ML-HSE06 predicts that amorphous Si40Y36Sr24 oxide (remark: a learned potential made the glass) has a predicted gap with tail states of 5.39 eV. ML-r2SCAN predicts that Ba3Y4O9 (R32, rhombohedral) (remark: without LO-TO splitting) has a maximum zone-center phonon frequency (no LO-TO splitting) of 662 cm⁻¹. ML-r2SCAN predicts that non-crystalline Ta2O5-SiO2-ZrO2 (molar ratio 52.7:24.4:22.9) (remark: a learned potential made the glass) has an εs of 15.5. ML-r2SCAN gives largely disordered TaAg on amorphous ZrO2 with 2 O/nm² between them (remark: a learned potential made the glass) an unrelaxed W_sep of 3.11 J m-2. ML-r2SCAN predicts that NbY/a-ZrO2, with 4.5 interfacial O atoms per nm² (remark: a learned potential made the glass) has an unrelaxed W_sep of 4.18 J m-2. an ML model of a dielectric-dependent hybrid + spin-orbit coupling predicts that the β-(AlxGa1−x)2O3 (x = 0.125)–β-Al1.25In0.25Ga0.5O3 heterointerface, strained to β-AlIn0.5Ga0.5O3 (010) (remark: this method failed a lab check) has a hole barrier from the first layer into the second layer of 0.20 eV. ML-r2SCAN gives WC on AlGaN2(000-1) a γ_int of 2.52 J m-2. ML-HSE06 predicts that N on O's site in Ba2ZrO4 (I4/mmm) (remark: further charges may be stable) has a donor level (+/0) above Ev of 1.50 eV.